# Neural-network predictions for known or invented materials (not simulated directly)

## PdInGa3 (space group P21/m)
ML-DFT-r2SCAN results
σ_abs/V for a small spherical nanoparticle in water at λ = 400–700 nm: 8.4 μm²/μm³

## Ta2BiTe6 (space group C2/m)
ML-r2SCAN+rVV10 results
σ_abs/V for a small spherical nanoparticle in water at λ = 400–700 nm: 12 μm²/μm³

## La8AgGa2 (space group C2/m)
ML-DFT-r2SCAN results
σ_abs/V for a small spherical nanoparticle in water at λ = 400–700 nm: 16 μm²/μm³

## Sr8Y4Mg3Ni3 (space group P4_12_12)
ML-DFT-r2SCAN results
σ_abs/V for a small spherical nanoparticle in water at λ = 400–700 nm: 34 μm²/μm³